Machine-learning estimates for real and hypothetical materials (not first-principles results):

amorphous Se21S79 | ML-r2SCAN+rVV10 (remark: a learned potential made the glass) | density ρ 2.49 g cm⁻³
I-42d SiO2(001) on Ia-3 Mg3P2(100) | ML-r2SCAN+rVV10 with HSE06 band edges | E_v(film) - E_v(substrate) -4.23 eV
Zr10Zn5CuAgSn7 [R-3m] | ML-DFT (r2SCAN) | incompressibility 110 GPa
CoAlScCa2O6 [R-3m] | ML-r2SCAN+U | electron band mass 6.9 m_0
amorphous Ti58Y24Si18 oxide | ML-DFT (r2SCAN) (remark: a learned potential made the glass) | energy of formation -3.13 eV/atom
Ni5Al12La2 [Pbam] | ML-DFT (r2SCAN) | intraband plasma frequency 2.81 eV
Pb2RbTl3Si2 [P-42c] | ML-hybrid DFT (HSE06) | predicted band gap E_g 0.25 eV
Sr2MgAs2 [Cmc21], Al on Mg's site, in the growth that favours it most | ML-r2SCAN+rVV10 with HSE06 band edges (remark: further charges may be stable) | defect formation energy at mid-gap 0.18 eV
monolayer GaTe on TiN(100) | ML-r2SCAN+rVV10 with HSE06 band edges (remark: this method failed a lab check) | Schottky barrier to the conduction band 0.18 eV
MoLuGe [I4/mmm], Mo and Lu on each other's sites, charge: 0 | ML-DFT (r2SCAN) | total energy change on exchanging the positions of two nearby atoms 2.33 eV
aluminum nitride (AlN) [P42/mnm], nitrogen-site carbon | ML-hybrid DFT (HSE06) (remark: further charges may be stable) | (0/−) thermodynamic transition level above the valence band edge 1.86 eV
V3Ge(100) [Pm-3n]/Mg3P2(110) [Ia-3] interface | ML-r2SCAN+rVV10 (remark: this method failed a lab check) | W_sep 2.27 J m-2
V5Co [Cmmm] | ML-DFT (r2SCAN) | shear modulus G 64 GPa
Sb(0001) in contact with KBr(001) (rock salt type) | ML-r2SCAN+rVV10 (remark: this method failed a lab check) | W_sep 0.20 J m-2
Al3Sc(111) in contact with Pb-ended PbTiO3(100) (tetragonal perovskite type) | ML-r2SCAN+rVV10 with HSE06 band edges | Schottky barrier to the conduction band 0.80 eV
RbScSe2O6 [R-3m] | ML-DFT (r2SCAN) | electron band mass 2.01 m_0